crystal & space group & case & functional & remark & result \\
\hline
hexagonal WZn2 & P63/mmc & (0001) surface & ML-DFT (r2SCAN) & - & surface energy σ 1.98 J/m^2 \\
orthorhombic Cs2MnSnTe4 & Fddd & - & ML-r²SCAN+rVV10, with PBEsol+U's ε∞ & - & total (electronic + ionic) dielectric constant 9.7 \\
cubic C26F36N4O6 & Pn-3m & - & ML-r²SCAN+rVV10 & - & effective mass of holes 11.8 m₀ \\
hexagonal CrMoS4 & P-6m2 & - & ML-DFT (PBEsol) & - & G 31.0 GPa \\
Pmc21 AlInN2(010) [wurtzite (10-10)] on P63/mmc Ti2AlC(0001) & - & - & ML-r²SCAN+rVV10 & this method failed a lab check & separation work 4.12 J/m^2 \\
Co3Pd/amorphous HfSiO4 stack & - & - & ML-DFT (r2SCAN) & a learned potential made the glass & work of separation W_sep without relaxation 0.87 J/m^2 \\
orthorhombic NiTe2O5 & Pnma & - & ML-r²SCAN and HSE06 & - & electronic contribution to the dielectric constant 4.17 \\
orthorhombic CaAg2 & Imma & - & ML-DFT (r2SCAN) & - & ρ(300 K) 7.6 micro-ohm cm \\
orthorhombic V5CrCl8 & Cmmm & - & ML-r²SCAN+U & - & G 15.0 GPa \\
monoclinic Mg3MnAl2As2O12 & C2 & - & ML-DFT (r2SCAN) & - & total (electronic + ionic) dielectric constant 10.2 \\
hexagonal Hf2S(0001) contact to cubic CdS(110) & - & - & ML-r²SCAN+rVV10 with HSE06 band edges & this method failed a lab check & Schottky barrier height for electrons -0.15 eV \\
In4PAuS6 & Pnma & - & ML-hybrid DFT (HSE06) & - & estimated band-gap energy 1.31 eV \\
monoclinic MnVP2O7 & C2 & - & ML-hybrid DFT (HSE06) & - & electronic contribution to the dielectric constant 2.99 \\
Au(111) on YSi(111) (CrB structure) & - & - & ML-r²SCAN+rVV10 & this method failed a lab check & ideal work of separation (W_sep) 2.41 J/m^2 \\
tetragonal Ba2Au3Ga4In & P-4m2 & - & ML-DFT (r2SCAN) & - & estimated band-gap energy 0.00 eV \\
tetragonal ZrSiS(001) contact to t-ZrO2(001), fit 3 & - & - & ML-r²SCAN+rVV10 with HSE06 band edges & this method failed a lab check & Schottky barrier height for electrons 1.36 eV \\